Surrogate-model predictions

Fddd TiSi2(111) on Pbam Y4C5(100) by ML-r2SCAN+rVV10 -> work of separation (WoS) 1.59 J m-2
YZn(110) [Pm-3m] on ScAlN2(100) [Pmc2_1] [wurtzite (11-20)] by ML-r2SCAN+rVV10 (remark: this method failed a lab check: work of separation) -> work of separation (WoS) 1.95 J m-2
P63/m Ti3Se4(10-10) on Fm-3m Pt(111) by ML-r2SCAN+rVV10 -> work of separation (WoS) 2.44 J m-2
WB(001) [I4_1/amd] on La(0001) [P6_3/mmc] by ML-r2SCAN+rVV10 -> work of separation (WoS) 3.27 J m-2
VB2(10-12) [P6/mmm] on V3Si(100) [Pm-3n] by ML-r2SCAN+rVV10 -> work of separation (WoS) 4.5 J m-2
HfO2(111) (baddeleyite structure) with a Ce(001) overlayer by ML-r2SCAN+rVV10 (remark: this method failed a lab check: a work of adhesion's change between two substrates) -> interfacial cleavage energy 1.82 J m-2
Hf2Si(101) [I4/mcm] on YSe(100) [Fm-3m] by ML-r2SCAN+rVV10 -> work of separation (WoS) 1.88 J m-2
LaPd3(111) [Pm-3m] on Zr2Ni(110) [I4/mcm] by ML-r2SCAN+rVV10 -> work of separation (WoS) 3.02 J m-2
P63/mmc WB2(0001) on Pmc21 AlGaN2(110) [wurtzite (10-10)] by ML-r2SCAN+rVV10 (remark: this method failed a lab check: work of separation) -> work of separation (WoS) 3.69 J m-2
Ni(111) [Fm-3m] on AgI(111)A [F-43m] by ML-r2SCAN+rVV10 (remark: this method failed a lab check: work of separation) -> work of separation (WoS) 1.28 J m-2
ZrB2(10-11) [P6/mmm] on FeSi(110) [P2_13] by ML-r2SCAN+rVV10 (remark: this method failed a lab check: work of separation) -> work of separation (WoS) 3.48 J m-2
WC(10-10) [P-6m2] on BaZnOS(110) [Cmcm] by ML-r2SCAN+rVV10 (remark: this method failed a lab check: work of separation) -> work of separation (WoS) 1.54 J m-2